# Estimates from a network trained on simulations for materials that may not exist

ML-r2SCAN run on orthorhombic Sr₅Pd₂Al₄ (space group Pbam) finished: plasma energy = 2.40 eV
ML-r2SCAN+rVV10 run on Ga₂O₃–SnO₂–Al₂O₃ glass (32.8 mol% Ga₂O₃, 50.7 mol% SnO₂, 16.4 mol% Al₂O₃) (remark: a learned potential made the glass) finished: density = 5.46 g cm⁻³
ML-r2SCAN+rVV10 with HSE06 band edges run on tetragonal BeCdSn₂As₄ (space group I4̄), Sb atom occupying a Sn lattice site (Sb_Sn), at the chemical potential limit most favorable to the defect (remark: further charges may be stable) finished: defect formation energy with EF halfway between the VBM and CBM = 0.65 eV
an ML model of a dielectric-dependent hybrid with spin–orbit coupling run on junction between β-Ga₂O₃ and β-Y₀.₅Lu₁.₅O₃ on a (010) β-Al₀.₅In₀.₂₅Ga₁.₂₅O₃ substrate (remark: this method failed a lab check) finished: valence band offset (first layer relative to the second layer) = -0.67 eV
ML-r2SCAN run on rhombohedral Rb₂Ca(TeS₃)₂ (space group R3̄m) finished: bulk modulus B0 = 27.3 GPa
ML-r2SCAN run on cubic Rh₃Zn₂P (space group P4₁32) finished: bulk modulus B0 = 203 GPa
ML-r2SCAN+rVV10 run on osmium (0001) coating on gallium nitride (101̄0) (wurtzite type) (remark: this method failed a lab check) finished: work of separation = 2.46 J m-2
ML-HSE06 run on orthorhombic La₂AlGa₃N₆ (space group Pmc2₁) finished: ε_inf = 5.97